Neural-network predictions (not first-principles results).

We ran ML-r²SCAN+rVV10 on CsAgHgCl4 [P21/m] and found that its predicted lowest direct bandgap including spin-orbit interaction is 2.04 eV.